Predictions of a model fitted to DFT for possibly hypothetical materials.

We ran ML-r2SCAN+rVV10 on monolayer HfSe2 on In(101) and found that its work of separation without relaxation is 0.5 J/m2.

When the WSi<sub>2</sub>(110)/single-layer BiOCl junction is calculated with ML-r2SCAN+rVV10, the work of separation without relaxation is 0.5 J/m2.

We ran ML-r2SCAN+rVV10 on the HfSiS/single-layer antimonene junction and found that its work of separation without relaxation is 0.3 J/m2.

When the HfTe<sub>2</sub>/single-layer WSSe (S side down) junction is calculated with ML-r2SCAN+rVV10, the work of separation without relaxation is 0.3 J/m2.

When the Zn(10-10)/single-layer MoTe<sub>2</sub> junction is calculated with ML-r2SCAN+rVV10, the work of separation without relaxation is 0.4 J/m2.

When the Au(110)/single-layer BiOBr junction is calculated with ML-r2SCAN+rVV10, the work of separation without relaxation is 0.5 J/m2.

We ran ML-r2SCAN+rVV10 on the Y(10-10)/single-layer α-In<sub>2</sub>Se<sub>3</sub> (octahedral In down) junction and found that its work of separation without relaxation is 6.3 J/m2.

When the Mg(0001)/single-layer PtS<sub>2</sub> junction is calculated with ML-r2SCAN+rVV10, the work of separation without relaxation is 2.0 J/m2.